amorphous P16Bi70Se14
functional: ML-r²SCAN+rVV10
remark: a learned potential made the glass
modulus of elasticity: 28.5 GPa

amorphous W17Al10.4La2.4O70.2
functional: ML-r²SCAN+rVV10
remark: a learned potential made the glass
modulus of elasticity: 48.4 GPa

amorphous Si–Zr–O–N (23.7 at.% Si, 10.2 at.% Zr, 62.8 at.% O and 3.3 at.% N)
functional: ML-r²SCAN+rVV10
remark: a learned potential made the glass
modulus of elasticity: 79 GPa

amorphous Ta24Ti5.3O70.7
functional: ML-r²SCAN+rVV10
remark: a learned potential made the glass
modulus of elasticity: 95 GPa

amorphous SbPS (atomic ratio Sb:P:S = 2:88:10)
functional: ML-r²SCAN+rVV10
remark: a learned potential made the glass
modulus of elasticity: 28.6 GPa

FeHfCoB glass (atomic ratio Fe:Hf:Co:B = 78:5:3:14)
functional: ML-r2SCAN meta-GGA
remark: a learned potential made the glass; the modulus is about 15% above a fully relaxed glass's
modulus of elasticity: 156 GPa

amorphous SbTeS (atomic ratio Sb:Te:S = 6:73:21)
functional: ML-r²SCAN+rVV10
remark: a learned potential made the glass
modulus of elasticity: 18.8 GPa

amorphous BaSiB (atomic ratio Ba:Si:B = 49:41:10)
functional: ML-r2SCAN meta-GGA
remark: a learned potential made the glass; the modulus is about 15% above a fully relaxed glass's
modulus of elasticity: 27.5 GPa

FeCrB glass (atomic ratio Fe:Cr:B = 42:25:33)
functional: ML-r2SCAN meta-GGA
remark: a learned potential made the glass; the modulus is about 15% above a fully relaxed glass's
modulus of elasticity: 204 GPa

amorphous SnGeSbTe (atomic ratio Sn:Ge:Sb:Te = 5:30:36:29)
functional: ML-r²SCAN+rVV10
remark: a learned potential made the glass
modulus of elasticity: 33.6 GPa

amorphous Ge31.4Al2.4O66.3
functional: ML-r²SCAN+rVV10
remark: a learned potential made the glass
modulus of elasticity: 45.0 GPa

amorphous Te20.7Si9.2Nb3O67.2
functional: ML-r²SCAN+rVV10
remark: a learned potential made the glass
modulus of elasticity: 52.3 GPa

amorphous Sc48Ge35La17 oxide
functional: ML-r²SCAN+rVV10
remark: a learned potential made the glass
modulus of elasticity: 101 GPa

amorphous N35Si47H18 at 2.957 g/cm³
functional: ML-r²SCAN+rVV10
remark: a learned potential made the glass
modulus of elasticity: 217 GPa

amorphous Ba26.2Bi19O54.8
functional: ML-r²SCAN+rVV10
remark: a learned potential made the glass
modulus of elasticity: 33.6 GPa

amorphous Fe50Al36Y14 oxide
functional: ML-r²SCAN+rVV10
remark: a learned potential made the glass
modulus of elasticity: 118 GPa